# Values estimated by a neural network for possibly hypothetical materials (not simulated directly)

With ML-DFT (r2SCAN), we obtain for Ga4CoIr in Cmmm, No. 65 a visible transmittance T_vis at a film thickness of 10 nm of 27.8 %. With ML-DFT (r2SCAN), we obtain for Zr2Ni3YSi4 in P-4m2, No. 115 a shear sound velocity of 3.70 km/s.